1. ZnPtO3 in R3c: ML-r2SCAN highest shear-mode piezoelectric charge coefficient 7.7 pC/N